Calculated results with some random noise added

formula; symmetry; case; theory; remark; result
diamond cubic Si; -; single As atom replacing Si and S on the Si sublattice on neighbouring sites; approximate HSE06; -; binding energy (attraction positive) for As_Si(+1) + S_Si(0) + e⁻ → As_Si–S_Si(0) 1.33 eV
4H-SiC; -; C on Si's site next to Cl on C's site; approximate HSE06; C_Si–Cl_C can rearrange into a lower defect; complex binding energy for total charge +3 1.59 eV
zinc-blende BAs; -; As on the B site paired with a B vacancy; approximate HSE06; -; charge-conserving binding energy for As_B(+1) + v_B(-2) → As_B–v_B(-1) 2.58 eV
monoclinic HfO2; P21/c; Lu on Hf's site next to Y on Hf's site; approximate HSE06; -; neutral complex dissociation energy 0.94 eV
wurtzite GaN; -; tin atom occupying a gallium site paired with a V_N vacancy; approximate HSE06; -; thermodynamic charge transition level (+1/0) from the valence band 2.55 eV
hafnon, HfSiO4; -; diffusing Fe interstitials [+3], unpaired electrons: 5; approximate r2SCAN; -; migration enthalpy (along [0 0 1]) 0.44 eV
monoclinic ZrO2; -; Ca on the Zr sublattice paired with the La_Zr substitutional defect at nearest-neighbour distance; approximate HSE06; "the host may rearrange around Ca_Zr–La_Zr(+2); the host may rearrange around Ca_Zr(0); the host may rearrange around La_Zr(+2)"; binding energy (positive if they attract) (Ca_Zr(0) + La_Zr(+2) → Ca_Zr–La_Zr(+2)) 1.31 eV
YF3; -; Ge interstitial in charge state 0, orthorhombic; approximate r2SCAN; -; hopping barrier for long-range diffusion (along [0 1 0]) 0.51 eV
wurtzite ZnO; -; Sn substituting for Zn directly beside Mg occupying one Zn site; approximate HSE06; -; binding energy (positive if they attract) (Mg_Zn(0) + Sn_Zn(+2) → Mg_Zn–Sn_Zn(+2)) -0.01 eV
Hf0.5Zr0.5O2 in hafnia's polar orthorhombic form, with Hf and Zr in alternate (001) planes; -; N substituting for O adjacent to the Ti_Hf substitutional defect; approximate HSE06; -; energy of the -2/-3 transition above the valence band top 5.65 eV
bixbyite In2O3; Ia-3; hafnium atom occupying an indium site beside hafnium at an indium site; approximate HSE06; -; binding energy at E_F = the conduction band's bottom -0.37 eV
alpha-quartz GeO2; -; substitutional N on the O sublattice paired with N replacing an O atom; approximate HSE06; -; binding energy (positive if they attract) (between neutral defects) 1.9 eV
beta-Ga2O3; C2/m; Fe_Ga-In_Ga pair; approximate HSE06; -; thermodynamic charge transition level (+1/0) from the valence band 1.25 eV
WSe2; P63/mmc; interstitial Ge atom in the +2 charge state, bulk 2H; approximate r2SCAN; r2SCAN's barrier changed by -0.14 eV from the smaller supercell to the larger, so it may not be converged in the cell's size; migration barrier (within the (0 0 1) plane) 1.41 eV
rhombohedral LaAlO3; R-3c; magnesium at an aluminum site beside substitutional calcium on the lanthanum sublattice; approximate HSE06; the host may rearrange around Ca_La–Mg_Al(+1); transition level above valence band (+1/0) 0.24 eV
rutile SnO2; -; 1NN complex of one Ga atom in place of a host Sn atom with a single Sb atom replacing Sn; approximate HSE06; -; +2/+1 level, VBM-referenced -0.61 eV